Estimates, from a fitted model

# ML-estimated melting point [kelvins]; ML-estimated energy of formation [eV/atom]
potassium trithioantimonate(III) (R3c, No. 161) 902 -1.14
RbCu2 748 0.14
K3CeI6 857 -1.70
Ba0.68Y0.12F2.32 1009 -3.60
La2Fe5B4 1670 -0.34
K3EuF6 1229 -3.45
CeSc 1141 -0.09
Cs3B2I9 588 -0.88